Estimated by a model fitted to DFT

Calculations on Be(0001) on Sn-ended SrSnO3(010) (orthorhombic perovskite structure) with ML-predicted r2SCAN+rVV10 (remark: this method failed a lab check: a work of adhesion's change between two substrates) yield a separation work of 2.36 J/m^2. Calculations on Fm-3m Co(100) on Pm-3m HoMg(100) with ML-predicted r2SCAN+rVV10 yield an ideal work of separation (W_sep) of 3.21 J/m^2. With ML-predicted r2SCAN+rVV10, we obtain for the B-terminated TiB2(0001)–NiAl(110) interface (remark: this method has passed no lab check, and failed one on pairs that react) a separation work of 3.89 J/m^2. Calculations on the Ni3Se2(10-11) [R32]/CuGaO2(01-12) [R-3m] interface with ML-predicted r2SCAN+rVV10 (remark: this method failed a lab check: work of separation) yield an ideal work of separation (W_sep) of 0.78 J/m^2.